Estimates, from a fitted model

For each compound: ML-estimated static permittivity; ML-estimated band gap [electron-volts]; ML-estimated formation enthalpy [eV atom⁻¹]; ML-estimated highest phonon frequency [cm⁻¹]; ML-estimated thermal conductivity [W/m·K]
CaV2ZnO7, 10.8 2.65 -2.53 960 2.0
Te0.81S7.29As8, 19.4 1.89 -0.15 380 1.0
Ba0.55Sr0.45MnO3, 35.5 2.17 -2.56 660 2.4
Ca2PrNbO6, 30.4 3.87 -3.37 760 1.9
SrNb4O11, 54 3.47 -2.99 900 2.1
MnCuH2O3, 10.8 2.08 -1.31 2300 3.1
Ca5Nb2Ta2O15 (space group P-3m1), 35.7 4.04 -3.26 900 1.5
cubic Co0.88Fe0.12S (space group F-43m, no. 216), 16.8 0.59 -0.51 380 4.4
HgCsN, 11.8 1.03 0.01 580 1.7
PbSn0.26Ti0.74O3, 296 3.68 -2.29 780 1.5
FeH9C3POCl3, 3.89 2.99 -0.46 2900 1.4
CsGdAs4O12, 8.1 4.62 -1.96 960 2.6
CsAg2PO4, 8.7 3.14 -1.68 1000 0.76
Fe3Ag4Ge3IO12, 11.4 2.14 -1.34 790 1.6
Mg10SiP8, 13.7 2.05 -0.77 430 3.3
CoSc2O4, 13.2 3.37 -3.17 670 6.8
OI, 6.4 2.46 -0.22 660 2.2
Cs3DySi3H2O10, 7.5 6.22 -2.74 1700 1.0
Sr2Ge2CdO7, 9.6 4.43 -2.42 840 2.1
H10C2Se2Cl2N4O, 5.2 3.97 -0.33 3500 1.1
MgZrSb2O8, 14.6 4.15 -2.43 830 12
CsEuSiO4, 10.5 3.45 -3.11 920 3.0
SmTiTaSe6, 39.4 0.29 -1.30 280 1.2
Ca2SmNbO6 (space group C2/m), 30.4 3.96 -3.39 760 2.0
Sr3AlP3, 14.5 1.58 -1.21 390 1.6
CrBiRhO6, 27.8 1.12 -1.34 820 2.7
Y2RuCoO6, 16.9 0.80 -2.60 640 3.1
KTa0.71Nb0.001O3.289, 9.2 4.20 -2.05 950 1.7
Ti0.225Sc0.025Zr0.25Hf0.25Sn0.25O2, 26.7 3.73 -3.17 790 2.9
CaSnGeO5, 14.6 4.44 -2.41 860 4.3
Na1.67Ag0.33MoO4, 7.4 3.38 -1.98 930 1.4
NaNbH4O5, 9.5 4.48 -1.76 2800 1.2